Estimated by a model fitted to DFT

{"compound": "Rh(001) on VSi2(0001) (C40 structure)", "method": "ML-predicted r2SCAN+rVV10", "remark": "this method has passed no lab check, and failed one on pairs that react", "ideal work of separation (W_sep) [J/m2]": 5.46}
{"compound": "MgSiAs2(100)/SrBi2O4(100) junction", "method": "ML-predicted r2SCAN+rVV10", "separation work [J/m2]": 0.64}
{"compound": "CoSi2(110)/Au(111) junction", "method": "ML-predicted r2SCAN+rVV10", "separation work [J/m2]": 2.63}
{"compound": "TiRu(100)/Cu2GeTe3(010) junction", "method": "ML-predicted r2SCAN+rVV10", "separation work [J/m2]": 2.63}
{"compound": "I-42m Ag2BaGeS4(110) on P63/mmc LiNbO2(0001)", "method": "ML-predicted r2SCAN+rVV10", "separation work [J/m2]": 0.8}
{"compound": "Co2FeAl(100)/HgF2(110) junction", "method": "ML-predicted r2SCAN+rVV10", "remark": "this method failed a lab check: work of separation", "separation work [J/m2]": 3.7}
{"compound": "YNi2(111)/Zr3O(0001) junction", "method": "ML-predicted r2SCAN+rVV10", "separation work [J/m2]": 3.18}
{"compound": "I4/mmm TiH2(101) on P63mc AlN(11-20)", "method": "ML-predicted r2SCAN+rVV10", "remark": "this method failed a lab check: work of separation", "separation work [J/m2]": 1.65}